A fitted model's guesses for known or invented materials (not calculations):

formula & method & remark & conduction band offset of Al0.4375Ga0.5625Sb with respect to In0.5625Al0.4375As0.875Sb0.125 [eV] \\
\hline
In0.5625Al0.4375As0.875Sb0.125/AlGaSb (43.75% Al) heterostructure, strained to Zn0.875Cd0.125Se (001) & ML-HSE06 + SOC & this method failed a lab check & 0.2 \\